ML estimates for possibly hypothetical materials:

Within ML-DFT-r2SCAN, manganese beryllium carbide (Mn2Be2C3) (R-3m) is found to have a tensile modulus of 382 GPa. Within ML-DFT-r2SCAN, the Ca-Y-Rh-Al compound CaYRh2Al (Imm2) is found to have a universal anisotropic index of 0.52. the Sr-Mg-Cu-Zn compound Sr2MgCu4Zn3 (P-4m2) was studied in ML-DFT-r2SCAN, where its CIE L* equals 90.7. Within ML-r²SCAN+U, BaSrTi2MnSe2O12 (C2/c) is found to have a longitudinal wave velocity of 5.90 km/s. Within ML-r²SCAN+U and HSE06, manganese gallium tungsten oxide (MnGaWO6) (P42nm) is found to have a max. longitudinal piezo coefficient d of 1.5 pC/N. Within ML-DFT-r2SCAN, Ca3Sc2Zn2NiSn (P1) is found to have a cohesive energy (E_coh) of 3.16 eV per atom. Within ML-DFT-r2SCAN, barium platinum phosphide (Ba3Pt2P3) (Cmcm) is found to have a solar absorptance α_s (opaque) of 62.3 %. Within ML-r²SCAN+rVV10, Rh2Ge2Se (P-42c) is found to have a density of 8.37 g/cm3.